Estimated by a model fitted to DFT

With estimated HSE06, we obtain for interstitial Be next to interstitial Mn in beta-SiC a binding energy with pair and constituents neutral of 1.1 eV.

With estimated HSE06, we obtain for an interstitial O atom and Sc substituting for Si side by side in α-quartz SiO2 (P3221) a binding energy evaluated at the valence band's top of 2.11 eV.

With ML-estimated r2SCAN, we obtain for interstitial titanium diffusion in InGaAs2 (P-4m2) (ordered zinc-blende, charge 0) a migration barrier of 0.8 eV.

Calculations on the S interstitial, q = -2 in YOF (rhombohedral) with ML-predicted r2SCAN yield a kinetic barrier to long-range diffusion of 1.6 eV.

Calculations on a complex of C at an In site and a Na atom at an interstitial site in bixbyite In2O3 with ML-estimated HSE06 yield a binding energy (positive if they attract) (C_In(+1) + Na_i(+1) + 2 e⁻ → C_In–Na_i(0)) of 0.54 eV.

With ML-predicted HSE06, we obtain for one Ti atom in place of a host Zr atom in the first coordination shell of Ta at a site normally held by Zr in monoclinic ZrO2 a binding energy, neutral complex from neutral partners of 1.14 eV.

Calculations on the Cu_i-H_i pair in HfZrO4 (Pc) (an ordered alloy) with surrogate HSE06 (remark: shallow levels aren't counted) yield a thermodynamic charge transition level (+2/0) from the valence band of 3.74 eV.

With ML-predicted HSE06, we obtain for a nearest-neighbor pair of a Ni atom at an interstitial site and an extra, interstitial Li atom in cubic diamond (C) a binding energy of the +1 complex of 0.8 eV.